a-Al19.2Si12La6.4O62.4 by ML-HSE06 (remark: a learned potential made the glass) → predicted electronic band gap taking tail states into account 5.55 eV
Cu (110)/monolayer WS2 by ML-r2SCAN+rVV10 with HSE06 band edges (remark: this method failed a lab check) → ΦBn 0.56 eV
InFeSrSi2 [I4mm] by ML-r²SCAN → Drude plasma energy ħΩ_p 2.79 eV
BeCdS2 [Pmc21], migration of the Be vacancy, ion charge: 2, path: the easiest by ML-r2SCAN on a learned potential's paths → migration barrier 1.38 eV
Na3LiHf2S6 [C2/m], Tl on S's site by an ML model of the study of a defect (r2SCAN, against HSE06's band edges) (remark: further charges may be stable) → E_f(defect) at EF = (EV + EC)/2 for the most favorable chemical potentials 2.06 eV
film of a-Hf0.6Zr0.4O1.71N0.19 on GaN by ML-r2SCAN with hybrid band edges (remark: a learned potential made the glass; this method failed a lab check) → Ec(Hf0.6Zr0.4O1.71N0.19) - Ec(GaN) 1.31 eV
Cs2ZrAs2 [Ibam], Zr on Cs's site, in the growth that favours it most by ML-r2SCAN+rVV10 with HSE06 band edges (remark: further charges may be stable) → formation energy (EF = Eg/2) 2.35 eV
AlNb3O9 [C2/c] by ML-r²SCAN → static dielectric constant ε0 7.7
Ba6La4Zn7P2 [Immm] by ML-r²SCAN → B0 29.2 GPa
bcc molybdenum, dilute solid solution of gold by ML-r²SCAN → heat of solution with respect to the pure elemental solute 1.25 eV
SnCaF6 [Fm-3m], Zn substituting for Sn by ML-r2SCAN with HSE06 band edges (remark: further charges may be stable) → (0/-1) level relative to the valence band maximum 3.61 eV
Sr2NiNa2Te4 [Cmmm], (131) slab by ML-r²SCAN → γ_surf 0.34 J/m2
CdLi2SiTeSe3 [Cm], neutral Li vacancy, under lithium-rich conditions by ML-r2SCAN+rVV10 → formation enthalpy 2.72 eV
SnIn3Tl2NaGe2Se9 [P1], absolute temperature 300 K by ML-r2SCAN+rVV10 → lattice thermal conductivity without isotope scattering 0.35 W/(m K)
GaHgBSe4 [I-4] by ML-r²SCAN → hole effective mass 0.84 m₀
amorphous Si87Ta7La6 oxide by an ML model of a learned potential → mass density (ρ) 2.75 g cm⁻³
V3Si on a ZnO (0001) substrate by ML-r²SCAN → interfacial energy γ -1.07 J/m2
Pd (110)/monolayer SnSe by ML-r2SCAN+rVV10 with HSE06 band edges (remark: this method failed a lab check) → ΦBn 0.75 eV
KMg6AlHgO9 [P2/c], neutral K vacancy, K-rich by ML-r²SCAN → formation enthalpy 2.45 eV
Al (100)/monolayer HfS2 by ML-r2SCAN+rVV10 → work per unit area to rigidly separate the interface 0.39 J/m2
amorphous Sb44Y37La19 oxynitride with 9% N by ML-HSE06 (remark: a learned potential made the glass) → predicted electronic band gap taking tail states into account 3.64 eV
C9H10NaHfO2 [P21] by ML-r2SCAN+rVV10 → predicted E_gap 2.48 eV
gallium(III) sulfide [P61] by ML-r2SCANh → static dielectric constant ε0 8.8
La in the Al matrix (T = 700 K) by ML-r²SCAN → Gibbs free energy of grain boundary segregation -1.80 eV